- (001)-oriented Ac₂BaCu₂O₆ surface [I4̄2m, No. 121], from the bulk band edges: ML-DFT-r2SCAN IP 2.33 eV